None of the values below was calculated or measured; each is a machine-learned estimate of what the named method would yield. Some random noise has been added.

If surrogate r2SCAN is used for one Zn atom in an interstitial position at the buried interface of amorphous TiO2-covered Si(001) (remark: an idealized interface; a learned potential made the glass), the resulting interface segregation energy is -1.1 eV.
[surrogate HSE06] The pair dissociation energy (energy needed to split the neutral pair into isolated neutral defects) for Cr at a site normally held by Zr and one Hf atom in an interstitial position in adjacent positions in the ZrO2 (P21/c) lattice is 5.9 eV.
We consider Ta(110) bonded to C-ended Ti3AlC(111) (antiperovskite structure) with Zr impurities at 8.9e14 cm⁻² in between (remark: this method has passed no lab check, and failed one on pairs that react), for which the surrogate r2SCAN+rVV10 work of separation (relaxed separated slabs minus the joined interface, per unit area, with the impurity on its preferred side) is about 3.7 J/m².
In surrogate r2SCAN, the best-site segregation energy (interface minus semiconductor interior) associated with an extra Cr atom between lattice sites at the interface that Si(111) forms with TiAl2 (remark: an idealized interface) is about -2.6 eV.
As for Re(0001) on X1 oxyorthosilicate-type La2SiO5(-101) with 1.2e15 F atoms per square centimetre trapped beneath the film (remark: not checked against measurements), the interfacial work of separation with surrogate r2SCAN comes out at 1.1 J/m².
The surrogate r2SCAN work of separation for the Cu(111)/MnP-type NiGe(111) stack with 11.0 atoms/nm² of N between the layers (remark: not checked against measurements) is about 1.03 J/m².
The interfacial work of separation (both surfaces relaxed, impurity retained by the one that binds it more strongly) for the Ag(111)/TaN(001) (rock salt structure) junction incorporating H impurities at 2.8e14 cm⁻² (remark: not checked against measurements), according to surrogate r2SCAN, is about 0.8 J/m2.
Within the surrogate r2SCAN approximation, the relaxed film-substrate work of separation for the Re(0001)-on-ZrO2(-111) (baddeleyite structure) interface carrying B at 13.5 atoms per nm² (remark: not checked against measurements) takes the value 1.35 J/m2.
The pair binding strength (energy by which the neutral pair lies below its separate neutral constituents) that surrogate HSE06 assigns to monoclinic ZrO2 with a single Na interstitial sitting right next to one H atom in place of a host O atom is 2.41 eV.
